Surrogate-model predictions

Pnma Pd3B(001) on P-3m1 HfS2(0001) was studied in surrogate r2SCAN+rVV10 (remark: this method failed a lab check: work of separation), where its work of separation W_sep equals 0.85 J/m².

a CuPd(110)/SnO(001) stack was studied in surrogate r2SCAN+rVV10 (remark: this method failed a lab check: a work of adhesion's change between two substrates), where its work of separation W_sep equals 1.81 J/m².

hexagonal WB2(0001) on top of rhombohedral BiAlO3(11-20) was studied in surrogate r2SCAN+rVV10 (remark: this method failed a lab check: work of separation), where its work of separation W_sep equals 3.67 J/m².

I4/mmm VNi3(101) on Pnma Pt2Ge3(100) was studied in surrogate r2SCAN+rVV10, where its work of separation W_sep equals 4.26 J/m².

trigonal Nd2O2Se(01-11) on top of tetragonal BiOI(001) was studied in surrogate r2SCAN+rVV10, where its work of separation W_sep equals 0.42 J/m².

Within surrogate r2SCAN+rVV10, triclinic Bi4O7(010) on top of rhombohedral CdCl2(0001) is found to have a work of separation W_sep of 0.23 J/m².

Within surrogate r2SCAN+rVV10, cubic NaCl(100) on top of α-Mg3Sb2(0001) is found to have a work of separation W_sep of 0.48 J/m².

fcc Pt(100) on top of cubic YB12(100) was studied in surrogate r2SCAN+rVV10, where its work of separation W_sep equals 4.99 J/m².

Within surrogate r2SCAN+rVV10, hexagonal YCu5(0001) on top of rhombohedral NiTiO3(0001) (remark: this method failed a lab check: work of separation) is found to have a work of separation W_sep of 2.39 J/m².

Within surrogate r2SCAN+rVV10, cubic Nb3Sn(110) on top of tetragonal VNi3(101) is found to have a work of separation W_sep of 5.13 J/m².

Within surrogate r2SCAN+rVV10, fcc Co(100) on top of cubic Rb3AuO(100) (remark: this method failed a lab check: work of separation) is found to have a work of separation W_sep of 0.84 J/m².

Within surrogate r2SCAN+rVV10, L12 ThRh3(100) on top of rhombohedral Ba2NF(01-12) (remark: this method failed a lab check: work of separation) is found to have a work of separation W_sep of 0.87 J/m².